formula  theory  remark  ideal work of separation (W_sep) [J m-2]
NiAl(110) on top of MoN(101̄1)  ML-r2SCAN+rVV10  this method failed a lab check  3.02
Pt(111) on top of RuB₂(210)  ML-r2SCAN+rVV10  this method failed a lab check  3.87
Ta(110) on top of NiGe(111)  ML-r2SCAN+rVV10  this method failed a lab check  3.94
AgMg(110) on La-ended La2SiO5(010) (X1 oxyorthosilicate structure)  ML-r2SCAN+rVV10  this method failed a lab check  0.93
Sn(100) on TaC(110) (rock salt structure)  ML-r2SCAN+rVV10  this method failed a lab check  2.50
Pb(111) on IrSi(011) (MnP structure)  ML-r2SCAN+rVV10  this method failed a lab check  1.55
Al(001) on top of TaC(001)  ML-r2SCAN+rVV10  this method failed a lab check  1.78
Bi(0001) on Ti-ended Ti3AlC2(0001) (312 MAX structure)  ML-r2SCAN+rVV10  this method failed a lab check  1.89
Y(0001) on VN(001) (rock salt structure)  ML-r2SCAN+rVV10  this method failed a lab check  2.56
RuAl(110) on top of BeAl₂O₄(100)  ML-r2SCAN+rVV10  this method failed a lab check  1.72
Tl(0001) on top of Ta-terminated Ta₂N(0001)  ML-r2SCAN+rVV10  this method failed a lab check  2.40
Fe(110) on SrMoO4(001) (scheelite structure)  ML-r2SCAN+rVV10  this method failed a lab check  1.21
Pb(111) on top of ε-TaN-type TaN(112̄0)  ML-r2SCAN+rVV10  this method failed a lab check  0.86
CoAl(110) on top of rutile-type SiO₂(110)  ML-r2SCAN+rVV10  this method failed a lab check  1.11
Ag(001) on top of IrSi(010)  ML-r2SCAN+rVV10  this method failed a lab check  2.50
Ir(111) on top of BeO(112̄0)  ML-r2SCAN+rVV10  this method failed a lab check  0.78